Machine-learning estimates for real and hypothetical materials (not calculations).

When a-GeAlScON (30.3 at.% Ge, 4.5 at.% Al, 2.6 at.% Sc, 45 at.% O and 17.5 at.% N) is calculated with an ML model of a learned potential, the volumetric mass density is 3.8 g/cm^3.

When amorphous silicon tantalum oxide (Ta/(Si+Ta) = 0.44) is calculated with an ML model of a learned potential, the volumetric mass density is 4.2 g/cm^3.